Estimates for ideal, clean interfaces

With ML-r2SCAN+rVV10, we obtain for F-43m VFeSb(100) on I-42d MgGeP2(001) a work of separation of 2.41 J/m².
With ML-r2SCAN+rVV10, we obtain for a film of palladium monosilicide (111) on Nb4AlC3(0001) a work of separation of 4.01 J/m².
Calculations on a film of beryllium(0001) on Sr3As4(010) with ML-r2SCAN+rVV10 (remark: this method failed a lab check: work of separation) yield a work of separation of 1.15 J/m².
With ML-r2SCAN+rVV10, we obtain for a film of Ag5SbS4(110) on Ba2Bi2O5(10-1) a work of separation of 0.58 J/m².